Surrogate-model predictions

We ran estimated HSE on Zn on Zr's site next to a vacancy of O in monoclinic ZrO2 [P21/c] (remark: shallow levels aren't counted) and found that its ε(0/-2) − Ev is 4.29 eV.
When Ge on Ga's site next to Na on Ga's site in beta-Ga2O3 [C2/m] is calculated with estimated HSE, the association energy (> 0 is attractive) for (Ge_{Ga}-Na_{Ga})^{-1} from Ge_{Ga}^{+1} + Na_{Ga}^{-2} is 0.97 eV.
When the Te_{O}-W_{Y} complex in C-type Y2O3 is calculated with surrogate HSE (remark: shallow levels aren't counted), the ε(+3/+2) − Ev is 2.36 eV.
When the Fe_{Zr}-Li_{i} complex in monoclinic HfZrO4 (hafnium zirconium oxide) [Pc] (chemically ordered alloy) is calculated with ML-predicted HSE, the association energy (> 0 is attractive) for neutral defects is 4.67 eV.
When the Cd_{B}-Mo_{B} complex in cubic BN is calculated with surrogate HSE, the association energy (> 0 is attractive) for (Cd_{B}-Mo_{B})^{+2} from Cd_{B}^{0} + Mo_{B}^{+2} is 1.95 eV.
When N on O's site next to interstitial Ni in α-quartz GeO2 [P3121] is calculated with ML-predicted HSE, the association energy (> 0 is attractive) for Fermi energy at mid-gap is 1.7 eV.
We ran ML-HSE on V_{Zn}-mediated Ni_{Zn} diffusion in wurtzite ZnO (neutral charge state) and found that its migration barrier is 1.37 eV.
We ran ML-predicted HSE on chromium interstitial migration in diamond-cubic Si (neutral charge state) and found that its migration barrier is 0.88 eV.